All results below come from a machine-learned surrogate that estimates what the named method would give; none is a calculation or measurement. Some random noise has been added.

The surrogate r²SCAN interface segregation energy (lowest-energy interface site minus semiconductor bulk site) for an interstitial Cr atom at an interface site in the HfIr3/SiGe(110) stack (remark: an idealized interface) is about -1.35 eV.
Evaluating the dopant segregation energy for Co at an interstitial site at the interface of Ge(100) with an overlayer of GdSi (remark: an idealized interface) with surrogate r²SCAN gives -3.65 eV.
System: the Sc_i defect at the boundary between Si(100) and a film of Y2Au (remark: an idealized interface); functional: surrogate r²SCAN; bulk-to-interface segregation energy: about -1.4 eV.
The surrogate r²SCAN number for the energy of segregation (dopant at the optimal interface site minus dopant in the semiconductor) of an interstitial B atom at the boundary between Si(100) and a film of Ga (remark: an idealized interface) is -3.36 eV.
The value we adopt for the surrogate r²SCAN dopant segregation energy (best interface site relative to the semiconductor interior, negative if the interface is preferred) of substitutional C on the Si site at the buried interface of NiB (relaxed from COD 9008947)-covered Si(110) (remark: an idealized interface) is -0.9 eV.
For substitutional Se on the Si site at the boundary between Si(111) and a film of ZrC (remark: an idealized interface), the minimum segregation energy (interface minus semiconductor interior, at the most favourable site) expected from surrogate r²SCAN is about -3.0 eV.
System: the Nb3Ge/Ge(110) heterointerface hosting substitutional Zn on the Ge site (remark: an idealized interface); functional: surrogate r²SCAN; best-site segregation energy: -0.80 eV.
At the surrogate r²SCAN level, the segregation energy per atom (most stable interface position minus a position inside the semiconductor) for an interface between MoB and SiGe(100) containing a single Al atom replacing Si (remark: an idealized interface) is -1.0 eV.
Surrogate r²SCAN predicts the best-site segregation energy (interface minus semiconductor interior) for the V3Ge (relaxed from COD 1538974)/Si(110) heterointerface hosting one Te atom in place of a host Si atom (remark: an idealized interface) to be -1.80 eV.
[surrogate r²SCAN] The segregation energy per atom (most stable interface position minus a position inside the semiconductor) for the Zr3Si2/Ge(111) heterointerface hosting Hf at an interstitial site (remark: an idealized interface) is -3.2 eV.
For a system consisting of the Sc_i defect at the interface of Zr2Si (relaxed from COD 2310931) on Si(111) (remark: an idealized interface), the surrogate r²SCAN segregation energy (energy change on moving the dopant from inside the semiconductor to its most stable interface site) is -2.1 eV.
Our surrogate r²SCAN estimate of the dopant segregation energy for the Zn_i defect at the buried interface of V3Pd-covered Si(110) (remark: an idealized interface) is -2.4 eV.
Turning to an extra W atom between lattice sites at the interface of Cd on SiGe(110) (remark: an idealized interface), the surrogate r²SCAN interfacial segregation energy amounts to -1.3 eV.
